| formula | space group | case | functional | conduction-band effective mass [m₀] |
|---|---|---|---|---|
| NaSc₂SbO₆ | R3, no. 146 | - | ML-DFT-r2SCAN | 0.7 |
| Rb₂CoPbO₄ | Pnnm, no. 58 | - | ML-r2SCAN+rVV10 | 0.5 |
| Nd₂SnS₅ | P2₁/c, no. 14 | - | ML-DFT-r2SCAN | 0.9 |
| Rb₈Hf₉Tl₄S₂₄ | C2, no. 5 | - | ML-DFT-r2SCAN | 1.2 |
| Nd₂Tb₄O₈(O₂) | P2/m, no. 10 | - | ML-r2SCAN+rVV10 | 1.4 |
| LiZrIrPb | F-43m, no. 216 | - | ML-DFT-r2SCAN | 1.3 |
| PbHg₃CdZn₄Zr₃O₁₆ | P1, no. 1 | - | ML-HSE06 with spin-orbit coupling where it matters, over all directions | 0.4 |
| CsBeF₃ | Pnma, no. 62 | - | ML-r2SCAN+rVV10 | 0.5 |
| NiAl₂GeO₆ | Pna2₁, no. 33 | - | ML-r2SCAN+U | 1.2 |
| Rb2Li2NpS4 | C2/m | - | ML-r2SCAN+rVV10 | 8 |
| Cu₂HgTc(CN)₆·2H₂O | P2₁/c, no. 14 | - | ML-r2SCAN+rVV10 | 8 |
| Tl3Co6Ge8S16 | P1 | - | ML-DFT-r2SCAN | 6 |
| Li4CaN2 | R-3m | - | ML-DFT-r2SCAN | 0.4 |
| Sn₂Ac₂Te₄S | P-3m1, no. 164 | - | ML-r2SCAN+rVV10 | 0.3 |
| CuSc₂InS₄ | P222₁, no. 17 | carriers: electrons | ML-HSE06 with spin-orbit coupling where it matters | 0.8 |
| Ag₂MnSiSe₄ | Pmn2₁, no. 31 | - | ML-r2SCAN+rVV10 | 0.22 |
| Mn₄Sb₂O₉ | Pbcn, no. 60 | - | ML-r2SCAN+U | 0.4 |
| Ba₂O(OH)₂ | C2/m, no. 12 | - | ML-r2SCAN+rVV10 | 0.6 |
| Pd₃(NbO₄)₂ | P-1, no. 2 | - | ML-DFT-r2SCAN | 1.5 |
| magnesium orthostannate | P4₁22, no. 91 | - | ML-DFT-r2SCAN | 0.3 |
| N3SeS4Cl5 | Pnma | - | ML-r2SCAN+rVV10 | 3 |
| CaPbCdO₂Cl₂ | Cm, no. 8 | - | ML-DFT-r2SCAN | 0.8 |
| In(NO3)2·2H2O | P21/c | - | ML-r2SCAN+U+rVV10 | 12 |
| MgIn₂SiN₄ | P2₁/c, no. 14 | - | ML-DFT-r2SCAN | 0.24 |